Estimates from a network trained on simulations for possibly hypothetical materials:

We ran ML-r2SCAN+rVV10 on LiMgPdSb (#216) and found that its bulk modulus is 81 GPa.

We ran ML-r2SCAN on BaAgLaF6 (#156) and found that its bulk modulus is 69 GPa.

We ran ML-r2SCAN+rVV10 on Fe8H9F8N4PbSb (#129) and found that its bulk modulus is 79 GPa.

When LiCl·H2O (#63) is calculated with ML-r2SCAN, the bulk modulus is 30.6 GPa.

We ran ML-r2SCAN on Mg3Zn5Pt4O16 (#35) and found that its bulk modulus is 176 GPa.

We ran ML-r2SCAN on LiAlTi2O6 (Cm) and found that its bulk modulus is 157 GPa.

We ran ML-r2SCAN on Li2Ti4O9 (C2/m) and found that its bulk modulus is 120 GPa.

When CdCaSe2 (#31) is calculated with ML-r2SCAN+rVV10, the bulk modulus is 47.6 GPa.

We ran ML-r2SCAN on Ti19GeS36 (#164) and found that its bulk modulus is 41.5 GPa.

We ran ML-r2SCAN on Pd6GaSn (#166) and found that its bulk modulus is 164 GPa.

We ran ML-r2SCAN on Ca10La2Zn2In2Au5 (#25) and found that its bulk modulus is 41.0 GPa.

We ran ML-r2SCAN+rVV10 on Ni3Ga2S2 (#1) and found that its bulk modulus is 101 GPa.

We ran ML-r2SCAN+rVV10 on Ba2CaIn2As4 (#2) and found that its bulk modulus is 42.2 GPa.

We ran ML-r2SCAN+rVV10 on GeP24Pd4Pt7 (#166) and found that its bulk modulus is 159 GPa.

When KMg4Sc2InO9 (R-3m) is calculated with ML-r2SCAN+rVV10, the bulk modulus is 130 GPa.

When Si2O3Se (#46) is calculated with ML-r2SCAN+rVV10, the bulk modulus is 31.2 GPa.

When BaMg10Ga2Ag4 (#59) is calculated with ML-r2SCAN, the bulk modulus is 48.3 GPa.

We ran ML-r2SCAN on Y2ScTa12Te8S12 (C2/m) and found that its bulk modulus is 82 GPa.

We ran ML-r2SCAN+rVV10 on Na2TlNbSe4 (Fmm2) and found that its bulk modulus is 22.6 GPa.

We ran ML-r2SCAN+rVV10 on Sb7As7SeS (#187) and found that its bulk modulus is 36.0 GPa.

We ran ML-r2SCAN on LuMn2Al4 (#139) and found that its bulk modulus is 91 GPa.

When Ti2Zn2CuNiRh3 (#25) is calculated with ML-r2SCAN, the bulk modulus is 196 GPa.

When In4MgP3 (#215) is calculated with ML-r2SCAN+rVV10, the bulk modulus is 54 GPa.

When IrNiPd4 (Cmmm) is calculated with ML-r2SCAN, the bulk modulus is 207 GPa.